Calculated results with some random noise added

monoclinic ZnGaInO$_4$ (P2/m), F–Sn complex (F$_\text{O}$–Sn$_\text{Ga}$), ordered alloy
functional: approximate HSE06 hybrid DFT
transition level above valence band (+2/0): 2.53 eV

diamond cubic Si (Fd-3m), Au on Si's site next to B on Si's site
functional: approximate HSE06 hybrid DFT
transition level below conduction band (0/-1): 0.35 eV

β-Si$_3$N$_4$, Mg–H complex (Mg$_\text{Si}$–H$_\text{i}$)
functional: approximate HSE06 hybrid DFT
binding energy (positive if they attract) (Mg_Si(-2) + H_i(+1) → Mg_Si–H_i(-1)): 1.62 eV

rutile GeO2 (P42/mnm), As on Ge's site next to interstitial H
functional: approximate HSE06 hybrid DFT
binding energy (positive if they attract) (As_Ge(-1) + H_i(+1) → As_Ge–H_i(0)): 1.11 eV

MgO (Fm-3m), F migration by the vacancy mechanism, rock-salt, on O's site, paired with a vacancy of O, charge +1
functional: approximate HSE06 hybrid DFT
remark: At the highest saddle the closed shell isn't the lowest electronic state
migration barrier (in all three dimensions): 4.46 eV

cuprite Cu$_2$O, oxygen divacancy (V$_\text{O}$–V$_\text{O}$)
functional: approximate HSE06 hybrid DFT
binding energy (positive if they attract) (between neutral defects): -0.09 eV

4H-SiC (P63mc), C on Si's site next to N on C's site
functional: approximate HSE06 hybrid DFT
binding energy (positive if they attract) (Fermi level at the conduction band's bottom): 1.13 eV

monoclinic ordered Hf$_{0.5}$Zr$_{0.5}$O$_2$ (Pc), La–H complex (La$_\text{Hf}$–H$_\text{i}$), ordered alloy
functional: approximate HSE06 hybrid DFT
remark: the host may rearrange around La_Hf–H_i(+2); the host may rearrange around La_Hf(+2)
binding energy (positive if they attract) (Fermi level at the host's own trapped hole's level): 0.39 eV

AlN, Mg–H complex (Mg$_\text{Al}$–H$_\text{i}$)
functional: approximate HSE06 hybrid DFT
binding energy (positive if they attract) (Mg_Al(-1) + H_i(+1) → Mg_Al–H_i(0)): 1.1 eV

zircon-type ZrSiO$_4$ (I4$_1$/amd), Cu$_\text{i}$ diffusion, doubly positive, unpaired electrons: 1
functional: approximate HSE06 hybrid DFT
migration barrier (along [0 0 1]): 0.08 eV

diamond-cubic Ge (Fd-3m), As on Ge's site next to Sb on Ge's site
functional: approximate HSE06 hybrid DFT
transition level above valence band (+2/0): 0.61 eV

GaN, C–S complex (C$_\text{Ga}$–S$_\text{N}$)
functional: approximate HSE06 hybrid DFT
remark: the host may rearrange around C_Ga–S_N(0)
transition level below conduction band (+1/0): 0.18 eV